Estimates from a network trained on simulations for real and hypothetical materials.

Nb(110) on Ca-ended CaTiO3(010) (orthorhombic perovskite structure) by ML-r2SCAN+rVV10 with HSE06 band edges -> Φ<sub>Bn</sub> 0.20 eV
interface between In(101) and BaO-terminated BaSnO<sub>3</sub>(001) by ML-r2SCAN+rVV10 with HSE06 band edges -> Φ<sub>Bn</sub> -0.46 eV
interface between NiAl(110) and BaWO<sub>4</sub>(001) by ML-r2SCAN+rVV10 with HSE06 band edges -> Φ<sub>Bn</sub> 1.81 eV
interface between Pb(001) and Sn-terminated CaSnO<sub>3</sub>(010) by ML-r2SCAN+rVV10 with HSE06 band edges -> Φ<sub>Bn</sub> 1.17 eV
interface between Pb(001) and α-cristobalite-type SiO<sub>2</sub>(001) by ML-r2SCAN+rVV10 with HSE06 band edges -> Φ<sub>Bn</sub> 3.25 eV
interface between Ag(111) and AlN(11−20) by ML-r2SCAN+rVV10 with HSE06 band edges -> Φ<sub>Bn</sub> 3.01 eV
interface between Ni(111) and LaGaO<sub>3</sub>(120) by ML-r2SCAN+rVV10 with HSE06 band edges -> Φ<sub>Bn</sub> 2.49 eV
interface between CuZn(110) and Ca-terminated CaSnO<sub>3</sub>(010) by ML-r2SCAN+rVV10 with HSE06 band edges -> Φ<sub>Bn</sub> 0.76 eV
interface between Cu<sub>3</sub>Au(111) and corundum-type In<sub>2</sub>O<sub>3</sub>(01−12) by ML-r2SCAN+rVV10 with HSE06 band edges -> Φ<sub>Bn</sub> 0.06 eV
interface between Cu<sub>3</sub>Au(111) and LaGaO<sub>3</sub>(010) by ML-r2SCAN+rVV10 with HSE06 band edges -> Φ<sub>Bn</sub> 3.05 eV
interface between Bi(0001) and LiAlO<sub>2</sub>(100) by ML-r2SCAN+rVV10 with HSE06 band edges -> Φ<sub>Bn</sub> 2.78 eV
AgMg(110) on LiNbO3(11−20) (lithium niobate structure) by ML-r2SCAN+rVV10 with HSE06 band edges -> Φ<sub>Bn</sub> 0.55 eV
interface between Bi(0001) and ZnTiO<sub>3</sub>(10−14) by ML-r2SCAN+rVV10 with HSE06 band edges -> Φ<sub>Bn</sub> 1.12 eV
interface between Co(0001) and MgF<sub>2</sub>(100) by ML-r2SCAN+rVV10 with HSE06 band edges -> Φ<sub>Bn</sub> 3.00 eV
interface between Sc(0001) and Al<sub>2</sub>SiO<sub>5</sub>(001) by ML-r2SCAN+rVV10 with HSE06 band edges -> Φ<sub>Bn</sub> 2.32 eV
Cr(110) on Sr-ended SrSnO3(010) (orthorhombic perovskite structure) by ML-r2SCAN+rVV10 with HSE06 band edges -> Φ<sub>Bn</sub> -0.05 eV
Ni(001) on Bi2O3(010) (bismite structure) by ML-r2SCAN+rVV10 with HSE06 band edges -> Φ<sub>Bn</sub> 1.26 eV
interface between Ir(111) and TiO2-terminated SrTiO<sub>3</sub>(001) by ML-r2SCAN+rVV10 with HSE06 band edges -> Φ<sub>Bn</sub> 0.64 eV
interface between CuAu(101) and NaTaO<sub>3</sub>(010) by ML-r2SCAN+rVV10 with HSE06 band edges -> Φ<sub>Bn</sub> 0.88 eV
interface between Pb(001) and KBr(110) by ML-r2SCAN+rVV10 with HSE06 band edges -> Φ<sub>Bn</sub> 2.45 eV
Rh(111) on Al-ended LiAlO2(101) (γ-LiAlO2 structure) by ML-r2SCAN+rVV10 with HSE06 band edges -> Φ<sub>Bn</sub> 3.53 eV
interface between Ga(010) and Si<sub>2</sub>N<sub>2</sub>O(110) by ML-r2SCAN+rVV10 with HSE06 band edges -> Φ<sub>Bn</sub> 4.02 eV
Be(0001) on Sc2Si2O7(111) (thortveitite structure) by ML-r2SCAN+rVV10 with HSE06 band edges -> Φ<sub>Bn</sub> 2.19 eV
interface between Zn(0001) and YF<sub>3</sub>(010) by ML-r2SCAN+rVV10 with HSE06 band edges -> Φ<sub>Bn</sub> 3.57 eV